Estimates, from a fitted model

# ML-estimated work function [electron volts]; ML-estimated thermal conductivity [W m⁻¹ K⁻¹]; ML-estimated Debye temperature Θ_D [K]
Fe(BiTe2)2: 4.61, 1.38, 147
SiBi2: 4.34, 11.4, 138
AlH9C3: 4.87, 3.83, 328
RbYSe2 (rubidium yttrium selenide): 4.12, 2.42, 236
Te6P6Ir5: 4.84, 14.8, 351
As3Pd3W2: 4.72, 5.8, 238
La0.73Sr0.27B6 (lanthanum strontium boride): 2.51, 60, 777
Mn0.36Mo0.64C: 4.54, 24.2, 652
La0.35Sr2.65Mn2O7 (lanthanum strontium manganese oxide) (space group I4/mmm): 4.53, 2.13, 483
SnSb2O4: 5.23, 2.30, 260
Ru5MnSe (ruthenium manganese selenide): 4.72, 12.4, 367